Formula	Symmetry	Functional	Mean electron effective mass [electron masses]
KPrHgS₃	Cmcm, No. 63	ML-r²SCAN+rVV10	0.36
Sr3SnSe3S	R3m	ML-r²SCAN+rVV10	0.28